Estimated by a model fitted to DFT

With ML-hybrid DFT (HSE06), we obtain for Cu on Be's site next to N on O's site in wurtzite BeO (P63mc) a binding energy Eb for Cu_Be^+ + N_O^2+ -> (Cu_Be-N_O)^3+ (energy released on pairing) of 0.75 eV.
Calculations on the Ta_Si-H_i complex in β-trisilicon tetranitride (#176) with ML-estimated hybrid DFT (HSE06) yield a binding energy Eb for neutral pair from neutral constituents (energy released on pairing) of 3.05 eV.